ML estimates for possibly hypothetical materials (not first-principles results):

ML-r²SCAN predicts that Ca2RhCu [Amm2] has an absorption of a small sphere in water (700 to 1350 nm) of 6.7 μm²/μm³.
ML-r²SCAN predicts that monoclinic Cs4 Cu2 Si1 Y4 [Cm] has an elastic constant (C12) of 9 GPa.
ML-r²SCAN gives La2Zn5Sc [Cmcm] (remark: probably metallic, and in good metals electrons carry most of the heat) a minimum lattice thermal conductivity of 0.60 W/(m K).
ML-r2SCAN+rVV10 predicts that triclinic Ag1 H8 N3 O2 Te6 [P1] has a Young's modulus of 23 GPa.
ML-r²SCAN gives rhombohedral As1 Au2 P1 Pd6 [R-3] a reflectance (550 nm) of 52 %.
ML-r²SCAN predicts that cubic As2 Ba3 [Ia-3] has a vibrational free energy (100 K) of 5 meV/atom.
ML-r²SCAN predicts that cubic Ga1 Mo3 [Fm-3m] has an interband ε2 (1 eV) of 39.
ML-r2SCAN+rVV10 gives tetragonal In5 Li1 S4 Se4 [P-42m] an elastic constant (C33) of 42 GPa.
ML-r2SCAN shifted to the HSE06 gap predicts that hexagonal B1 Ga1 S2 [P63mc] has a refractive index at long wavelengths of 2.5.
ML-r2SCAN+rVV10 gives tetragonal Ca1 Se1 Sr1 Te1 [P-42m] a widest phonon gap of 5 cm-1.
ML-r2SCAN+U predicts that monoclinic Fe3 K5 Mn2 O40 Se10 [C2] has a density of 3.5 g/cm³.
ML-r²SCAN gives tetragonal Ag9 Ca6 In13 La4 Zn5 [P4/mmm] a reflectance (650 nm) of 63 %.
ML-r²SCAN gives orthorhombic Ge10 Hf2 Sc5 Ta3 [Immm] a cohesive energy of 5.5 eV/atom.
ML-r²SCAN gives tetragonal Pt5 Rh5 Sc1 Zr4 [I4/mmm] a density of 13 g/cm³.
ML-r²SCAN gives monoclinic Mg3 Pd1 Sr1 [P21/m] an elastic constant (C44) of 22 GPa.
ML-r²SCAN predicts that orthorhombic In1 Ir1 Pt1 [Pnma] has a zero point energy of 23 meV/atom.
ML-r2SCAN+rVV10 gives Cu5InTe4 [P4/mmm] a resistivity times mean free path along worst axis of 48 ×10⁻¹⁶ Ω m².
ML-r²SCAN predicts that a (11-20)-oriented surface of hexagonal In1 O3 Y1 [P63/mmc] has an estimated gap at face of 2.4 eV.
ML-r2SCAN0, of the electrons alone, at long wavelengths predicts that orthorhombic La2 O12 W3 [Pbcn] has a birefringence of 0.02.
ML-HSE06 + spin-orbit coupling gives the junction between SiGe (Ge fraction 0.4375) and Al0.4375Ga0.5625As0.9375Sb0.0625, strained to GaAs (001) an estimated first layer's gap of 0.9 eV.
ML-r²SCAN predicts that orthorhombic Pd5 Zn1 [Cmmm] has an estimated band gap with spin-orbit coupling of 0.0 eV.
ML-r²SCAN predicts that monoclinic Ir3 Pt2 Sr1 Zn2 [C2/m] has a largest spin moment within a sphere of 0.4 μB.
ML-r²SCAN gives Zr2TiIn [P4/mmm] a universal anisotropy index of 2.0.
ML-r2SCAN+U and HSE06 predicts that RbLiMnSe2 [C2/m] has a strongest infrared line of 295 cm-1.